Machine-learning estimates for possibly hypothetical materials (not first-principles results):

[ML-r2SCAN+rVV10] Zr₄Sn₃GeTe₁₂Se₄ (space group P4₁, no. 76), absolute temperature 300 K: isotopically pure lattice thermal conductivity = 1.2 W/(m K)
[ML-r2SCAN+U+rVV10] Ti₂Fe₃I₉Cl₆ (space group P1̄, no. 2), absolute temperature 300 K: isotopically pure lattice thermal conductivity = 0.7 W/(m K)
[ML-r2SCAN meta-GGA] SrCaLaInTe₄ (space group P2/m, no. 10), temperature: 300: mean lattice thermal conductivity with one isotope of each element at 300 K by the Boltzmann equation in r2SCAN = 1.7 W/(m K)
[ML-r2SCAN+rVV10] MgIn₂S₄ (space group C2/m, no. 12), absolute temperature 300 K: isotopically pure lattice thermal conductivity = 4 W/(m K)
[ML-r2SCAN meta-GGA] Ba₆Sc₂Al₄O₁₅ (space group C2, no. 5), absolute temperature 300 K: isotopically pure lattice thermal conductivity = 1.7 W/(m K)
[ML-r2SCAN meta-GGA] NaBeAs (space group F-43m), at 300 K: isotopically pure lattice thermal conductivity = 7 W/(m K)
[ML-r2SCAN+rVV10] KNbICl₄ (space group Cmc2₁, no. 36): mean lattice thermal conductivity with one isotope of each element at 300 K by the Boltzmann equation in r2SCAN = 0.6 W/(m K)
[ML-r2SCAN meta-GGA] NiF₂ (space group Fm3̄m, no. 225), absolute temperature 300 K: isotopically pure lattice thermal conductivity = 17 W/(m K)
[ML-r2SCAN meta-GGA] K5SnBi3 (space group R3m): mean lattice thermal conductivity with one isotope of each element at 300 K by the Boltzmann equation in r2SCAN = 0.4 W/(m K)
[ML-r2SCAN meta-GGA] Na₃BO₃ (space group Cmcm, no. 63), absolute temperature 300 K: isotopically pure lattice thermal conductivity = 3.1 W/(m K)
[ML-r2SCAN meta-GGA] skutterudite Co₂Sn₃Se₃, absolute temperature 300 K: isotopically pure lattice thermal conductivity = 7 W/(m K)
[ML-r2SCAN meta-GGA] Ga₂CuGe₄O₁₂ (space group P1̄, no. 2), absolute temperature 300 K: isotopically pure lattice thermal conductivity = 7 W/(m K)
[ML-r2SCAN meta-GGA] CuVO₂(TeO₄)·Na₂O (space group P2₁/c, no. 14): mean lattice thermal conductivity with one isotope of each element at 300 K by the Boltzmann equation in r2SCAN = 1.4 W/(m K)
[ML-r2SCAN meta-GGA] Ti₂GeO₆ (space group I4₁/amd, no. 141), absolute temperature 300 K: isotopically pure lattice thermal conductivity = 8 W/(m K)
[ML-r2SCAN+rVV10] SnGeSeO (space group R3m, no. 160): mean lattice thermal conductivity with one isotope of each element at 300 K by the Boltzmann equation in r2SCAN = 4 W/(m K)
[ML-r2SCAN meta-GGA] ordered Mg₀.₇₅Hg₀.₂₅S (space group P4̄3m, no. 215), absolute temperature 300 K: isotopically pure lattice thermal conductivity = 5 W/(m K)
[ML-r2SCAN+rVV10] Bi₃Te₂SCl₃ (space group P2₁, no. 4), absolute temperature 300 K: isotopically pure lattice thermal conductivity = 0.9 W/(m K)
[ML-r2SCAN+rVV10] GaAuIn₂Te₄ (space group P2₁, no. 4), absolute temperature 300 K: isotopically pure lattice thermal conductivity = 0.5 W/(m K)
[ML-r2SCAN+U] MoB₂O₄ (space group C2/c, no. 15), absolute temperature 300 K: isotopically pure lattice thermal conductivity = 48 W/(m K)
[ML-r2SCAN meta-GGA] Pb₂CdO₃ (space group P3̄m1, no. 164), absolute temperature 300 K: isotopically pure lattice thermal conductivity = 2.6 W/(m K)
[ML-r2SCAN+rVV10] SnSe (space group Pnma): mean lattice thermal conductivity with one isotope of each element at 300 K by the Boltzmann equation in r2SCAN = 1.9 W/(m K)
[ML-r2SCAN meta-GGA] GdAlO₃ (space group R3̄c, no. 167), absolute temperature 300 K: isotopically pure lattice thermal conductivity = 6 W/(m K)
[ML-r2SCAN+rVV10] Fr₄MgP₂ (space group Pm3̄n, no. 223), absolute temperature 300 K: isotopically pure lattice thermal conductivity = 0.6 W/(m K)
[ML-r2SCAN+rVV10] Ca₂MnAs₂ (space group Ibam, no. 72), absolute temperature 300 K: isotopically pure lattice thermal conductivity = 3 W/(m K)
[ML-r2SCAN+rVV10] UGa₂Hg₄Se₈Cl₄ (space group Pmn2₁, no. 31), temperature: 300: mean lattice thermal conductivity with one isotope of each element at 300 K by the Boltzmann equation in r2SCAN = 0.4 W/(m K)
[ML-r2SCAN meta-GGA] FrPtIO₆ (space group P312, no. 149), absolute temperature 300 K: isotopically pure lattice thermal conductivity = 6 W/(m K)
[ML-r2SCAN meta-GGA] Sr₆Sn₂NF (space group P1̄, no. 2), absolute temperature 300 K: isotopically pure lattice thermal conductivity = 1.2 W/(m K)
[ML-r2SCAN+rVV10] KCeSe₄ (space group P4/nbm, no. 125), absolute temperature 300 K: isotopically pure lattice thermal conductivity = 1.6 W/(m K)
[ML-r2SCAN meta-GGA] BaSrGd4Mg2O10 (space group P-1), at 300 K: isotopically pure lattice thermal conductivity = 2.4 W/(m K)
[ML-r2SCAN meta-GGA] CuGaO₂ (space group P6₃/mmc, no. 194), absolute temperature 300 K: isotopically pure lattice thermal conductivity = 33 W/(m K)
[ML-r2SCAN meta-GGA] AgZn2BS4 (space group P-1), at 300 K: isotopically pure lattice thermal conductivity = 2.1 W/(m K)
[ML-r2SCAN meta-GGA] Ba₂MgTeO₆ (space group P2₁/c, no. 14), absolute temperature 300 K: isotopically pure lattice thermal conductivity = 3.2 W/(m K)